Values estimated by a neural network (not calculations).

## tetragonal Gd32Ti11Sn8Ir8O16 (space group P4mm, tetragonal)
ML-DFT-r2SCAN results
Poisson's ratio σ: 0.286

## tetragonal ScHfInAl (space group P4mm, tetragonal)
ML-DFT-r2SCAN results
Poisson's ratio σ: 0.265

## LaRuPd2W4 (space group R-3m)
ML-DFT-r2SCAN results
Poisson's ratio σ: 0.334

## tetragonal La2NbNi2B2N3 (space group I4/mmm, tetragonal)
ML-DFT-r2SCAN results
Poisson's ratio σ: 0.294

## cubic Ag2HfBr6 (space group Fm-3m, cubic)
ML-r2SCAN+rVV10 results
Poisson's ratio σ: 0.342

## monoclinic Zn3ZrS5 (space group P21/m, monoclinic)
ML-r2SCAN+rVV10 results
Poisson's ratio σ: 0.297

## triclinic Mn2Fe3As6TeO24 (space group P1, triclinic)
ML-r2SCAN+U results
Poisson's ratio σ: 0.325

## Ba7Ag2Au2 (space group P-43n)
ML-DFT-r2SCAN results
Poisson's ratio σ: 0.317

## KRbMoO4 (space group P21/m)
ML-r2SCAN+U results
Poisson's ratio σ: 0.333

## orthorhombic VCuSiIr (space group Pmmm, orthorhombic)
ML-DFT-r2SCAN results
Poisson's ratio σ: 0.314

## tetragonal Mn3CoSb4 (space group P4/mmm, tetragonal)
ML-DFT-r2SCAN results
Poisson's ratio σ: 0.258

## tetragonal La5Si2B8 (space group P4/mbm, tetragonal)
ML-DFT-r2SCAN results
Poisson's ratio σ: 0.206